Surrogate-model predictions

{"formula": "P213 CoSi(110) on Pm-3n Mo3Ge(110)", "xc": "surrogate r2SCAN+rVV10", "separation work [J/m^2]": 4.8}
{"formula": "Mo(110) deposited on Zr-ended SrZrO₃(101)", "xc": "surrogate r2SCAN+rVV10", "remark": "this method failed a lab check: a work of adhesion's change between two substrates", "ideal work of separation (W_sep) [J/m^2]": 1.73}
{"formula": "Ni(001) deposited on MoB₂(101̄4)", "xc": "surrogate r2SCAN+rVV10", "remark": "this method has passed no lab check, and failed one on pairs that react", "ideal work of separation (W_sep) [J/m^2]": 4.34}
{"formula": "cubic Co₂MnSi(111) on a trigonal Ta₂C(101̄0) substrate", "xc": "surrogate r2SCAN+rVV10", "separation work [J/m^2]": 5.2}